compound & symmetry & theory & remark & top zone-centre optical mode [cm⁻¹] \\
\hline
Ba$_{3}$BiBO$_{3}$ & P6$_{3}$/mmc, no. 194 & ML-DFT-HSE06 & without LO-TO splitting & 1233 \\
Ba$_{3}$TaAs$_{3}$O & Pnma, no. 62 & ML-r2SCAN+rVV10 & without LO-TO splitting & 678 \\
HgBe$_{2}$O$_{3}$ & R-3m, no. 166 & ML-DFT-r2SCAN & without LO-TO splitting & 894 \\
Ca$_{2}$MoO$_{5}$ & C2, no. 5 & ML-DFT-r2SCAN & without LO-TO splitting & 854 \\
Ca$_{2}$Ga$_{4}$Fe$_{2}$Ge$_{5}$ & Pna2$_{1}$, no. 33 & ML-r2SCAN+U & without LO-TO splitting & 288 \\
Y$_{3}$AlIr$_{4}$O$_{14}$ & R-3m, no. 166 & ML-PBEsol+U & without LO-TO splitting & 720 \\
Ba$_{3}$PN & Pm-3m, no. 221 & ML-DFT-r2SCAN & without LO-TO splitting & 232 \\
Ge$_{3}$TiNb$_{4}$O$_{12}$N$_{4}$ & P1, no. 1 & ML-DFT-HSE06 & without LO-TO splitting & 962 \\
RaO & P63/mmc & ML-r2SCAN+rVV10 & without LO-TO splitting & 295 \\
Mg3Se2S & P-3m1 & ML-DFT-r2SCAN & without LO-TO splitting & 333 \\
Cs3Lu3Al2Te2S6 & I-4 & ML-r2SCAN+rVV10 & without LO-TO splitting & 444 \\
AgAu7(SeO3)8 & P-1 & ML-DFT-r2SCAN & without LO-TO splitting & 871 \\
Ni$_{25}$Bi$_{2}$P$_{3}$Pb$_{5}$ & P2/m, no. 10 & ML-DFT-r2SCAN & without LO-TO splitting & 401 \\
Cu2SnSiS4 & P3121 & ML-r2SCANh & without LO-TO splitting & 529 \\
MgYSnO$_{4}$ & P4$_{1}$22, no. 91 & ML-r2SCAN+U & without LO-TO splitting & 641 \\
CuSi$_{2}$N$_{3}$ & Imm2, no. 44 & ML-DFT-r2SCAN & without LO-TO splitting & 1025 \\